Surrogate-model predictions

| Compound | Method | Remark | Work per unit area to separate the interface into two free surfaces [J m-2] |
|---|---|---|---|
| TaRu(110) on SrSe(100) | estimated r²SCAN+rVV10 | this method failed a lab check: work of separation | 1.4 |